Surrogate-model predictions

{"formula": "polar orthorhombic hafnium oxide", "sg": "Pca2_1, No. 29", "case": "Y-As pair (Y(Hf)–As(Hf))", "xc": "estimated HSE", "remark": "shallow levels aren't counted", "(0/2−) level relative to the valence band maximum [eV]": 3.54}
{"formula": "alpha-alumina", "case": "Zn-Ca pair (Zn(Al)–Ca(Al))", "xc": "surrogate HSE", "remark": "shallow levels aren't counted", "(2+/+) level relative to the valence band maximum [eV]": 0.27}
{"formula": "A-type lanthanum oxide", "case": "Sr-F pair (Sr(La)–F(O))", "xc": "surrogate HSE", "remark": "shallow levels aren't counted", "(0/2−) level relative to the valence band maximum [eV]": 5.11}
{"formula": "wurtzite aluminum nitride", "case": "Nb-B pair (Nb(Al)–B(Al))", "xc": "ML-predicted HSE", "remark": "shallow levels aren't counted", "(−/2−) level relative to the valence band maximum [eV]": 5.47}
{"formula": "C", "sg": "Fd-3m", "case": "B on C's site next to a vacancy of C", "xc": "ML-HSE", "remark": "shallow levels aren't counted", "acceptor ionization energy (0/−) [eV]": 1.56}
{"formula": "zircon-type hafnium silicate", "case": "Ti-Br pair (Ti(Hf)–Br(O))", "xc": "surrogate HSE", "remark": "shallow levels aren't counted", "(+/0) level relative to the valence band maximum [eV]": 3.29}
{"formula": "monoclinic ZrO2", "sg": "P21/c", "case": "As on O's site next to a vacancy of O", "xc": "estimated HSE", "remark": "shallow levels aren't counted", "(−/2−) level relative to the valence band maximum [eV]": 5.15}
{"formula": "ordered Hf0.5Zr0.5O2", "sg": "Pc, No. 7", "case": "Li-Al pair (Li(i)–Al(Zr)), ordered alloy", "xc": "estimated HSE", "remark": "shallow levels aren't counted", "acceptor ionization energy (0/−) [eV]": 5.52}
{"formula": "bixbyite yttrium oxide", "case": "Cl interstitial next to a Mn dopant on an Y site", "xc": "ML-HSE", "remark": "shallow levels aren't counted", "(+/0) level relative to the valence band maximum [eV]": 1.98}
{"formula": "zinc-blende GaAs", "sg": "F-43m", "case": "interstitial F next to interstitial F", "xc": "surrogate HSE", "remark": "shallow levels aren't counted", "(0/2−) level relative to the valence band maximum [eV]": 0.77}
{"formula": "2H-tungsten diselenide", "case": "Ni-Cd pair (Ni(i)–Cd(W))", "xc": "ML-estimated HSE", "remark": "shallow levels aren't counted", "(+/0) level relative to the valence band maximum [eV]": 0.01}
{"formula": "zinc-blende indium phosphide", "sg": "F-43m, No. 216", "case": "Cl-Ta pair (Cl(i)–Ta(In))", "xc": "estimated HSE", "remark": "shallow levels aren't counted", "(+/0) level relative to the valence band maximum [eV]": 1.11}
{"formula": "4H-silicon carbide", "case": "Mn-Ga pair (Mn(Si)–Ga(Si))", "xc": "ML-predicted HSE", "remark": "shallow levels aren't counted", "(−/2−) level relative to the valence band maximum [eV]": 2.08}
{"formula": "IGZO", "sg": "P2/m, No. 10", "case": "O-O pair (O(i)–O(In)), ordered alloy", "xc": "estimated HSE", "remark": "shallow levels aren't counted", "(+/0) level relative to the valence band maximum [eV]": 1.71}
{"formula": "bixbyite indium oxide", "sg": "Ia-3, No. 206", "case": "Cl-Re pair (Cl(i)–Re(In))", "xc": "ML-estimated HSE", "remark": "shallow levels aren't counted", "(2+/+) level relative to the valence band maximum [eV]": 2.33}
{"formula": "rock-salt magnesium oxide", "case": "K-Mg pair (K(i)–Mg(O))", "xc": "ML-estimated HSE", "remark": "shallow levels aren't counted", "(+/0) level relative to the valence band maximum [eV]": 4.25}